ML-r2SCAN meta-GGA predicts that the (0001) facet of YFe2IrB2 in R-3m, no. 166 has a r²SCAN adsorption energy of H2O of -1.1 eV. ML-r2SCAN meta-GGA gives CeZnCo3Pt3 in P6_3mc, no. 186 a resistivity ρ at 300 K of 38 μΩ-cm. ML-r2SCAN with HSE06 band edges gives the point defect Cl_O in Li4UO5 in I4/m, no. 87 (remark: further charges may be stable) a trap level Et − Ev (0/+1) of 2.6 eV. ML-r2SCAN+rVV10 gives the Sb2S2O homobilayer (remark: this method failed a lab check) an ideal work of separation of 0.35 J m-2. ML-r2SCAN+rVV10 gives Ba(BF4)2 (barium tetrafluoroborate) in R-3, no. 148 an electron effective mass m* of 0.6 m0. ML-r2SCAN+rVV10 with HSE06 band edges predicts that CuPd(110) on a MgTiO3(0001) substrate has a Schottky barrier height for electrons of 2.4 eV. ML-r2SCAN, quasi-harmonic to first order gives Au3As in Amm2, no. 38 an average linear CTE at 300 K (r2SCAN) of 16 10⁻⁶/K. ML-r2SCAN meta-GGA gives a Pd5B2 contact to AlGaN2(000-1) an areal energy density of the interface of 1.8 J m-2. ML-r2SCAN with HSE06's shift gives amorphous In25.6Ga7Si6.2O61.2 (remark: a learned potential made the glass; this method failed a lab check) an estimated Tauc-plot optical bandgap of 2.6 eV. ML-r2SCAN meta-GGA gives amorphous Si23.9B7.6Zr3.1O65.4 (remark: a learned potential made the glass) a total dielectric constant (electronic + ionic) of 4.4. ML-r2SCAN meta-GGA gives amorphous Co64Sc32Al4 oxynitride with 50% N (remark: a learned potential made the glass) a total dielectric constant (electronic + ionic) of 19. ML-r2SCAN meta-GGA predicts that Li6Pu2ZrN6 in P-31m, no. 162 has a formation energy from the elements of -1.1 eV per atom. ML-r2SCAN meta-GGA gives Mn3Be6B4Mo6H2 in C2/m an unscreened plasma frequency of 2.3 eV. ML-r2SCAN+rVV10 predicts that Y2Sc4S9 in P-3c1 has a hole effective mass mp* of 0.9 m0. ML-r2SCAN+rVV10 predicts that the SrTe(100)/MgAl2C2(0001) interface (remark: this method failed a lab check) has a work of separation W_sep of 0.5 J m-2. ML-HSE06 hybrid DFT predicts that the point defect Cu_i in CuInP4 in F222, no. 22 (remark: further charges may be stable) has a trap level Et − Ev (0/+1) of 1.1 eV. an ML model of a dielectric-dependent hybrid + SOC gives a K0.5Ag0.5Ta0.75Nb0.25O3/Sr0.5Ca0.5Zr0.25Sn0.75O3 heterostructure, pseudomorphic on LaSc0.75In0.25O3(001) (remark: this method failed a lab check) a barrier height for electrons going from K0.5Ag0.5Ta0.75Nb0.25O3 to Sr0.5Ca0.5Zr0.25Sn0.75O3 of 1.3 eV. ML-r2SCAN meta-GGA predicts that a CuS2 contact to CdTe(001) has an areal energy density of the interface of 0.1 J m-2. ML-r2SCAN meta-GGA gives the (130) surface of Ca2Pd2Si in Fdd2 a work function of 3.3 eV. ML-HSE06+D3 gives AgSiAs in R3m, no. 160 a high-frequency relative permittivity of 11. ML-r2SCAN with hybrid band edges gives amorphous Ti0.7Ge0.3O2 on In2AsP (remark: a learned potential made the glass; this method failed a lab check) a barrier height for electrons going from In2AsP to Ti0.7Ge0.3O2 of 2.0 eV. ML-r2SCAN+rVV10 gives Sn(100) on a C49-type TiSi2(010) substrate (remark: this method failed a lab check) a work of separation W_sep of 1.6 J m-2. ML-HSE06 hybrid DFT predicts that Na2Ir(OH)6 in P-1, no. 2 has a high-frequency relative permittivity of 2.9. ML-r2SCAN+rVV10 gives KGdTe2 in R-3m (at 300 K) a lattice thermal conductivity without isotope scattering of 3.2 W/(m K).